Surrogate-model predictions

{"formula": "4H-SiC", "case": "vanadium substitutional on Si complexed with Mn in an interstitial position", "xc": "ML-HSE06 hybrid DFT", "association energy ((vanadium_{Si}-Mn_{i})^{+2} formed from vanadium_{Si}^{0} + Mn_{i}^{+2}, positive means attraction) [eV]": 1.23}
{"formula": "C-type Y2O3", "case": "Zr on Y's site next to interstitial Fe", "xc": "ML-predicted HSE06", "binding energy when E_F lies at mid-gap [eV]": -0.14}